Machine-learning estimates, not calculations

At the ML-estimated DFT-HSE06 level, a Na–C defect pair (Na_Ga–C_N) in α-gallium nitride shows a pairing energy (C_N^- + Na_Ga^- -> (C_N–Na_Ga)^2-, positive = bound) of 0.25 eV.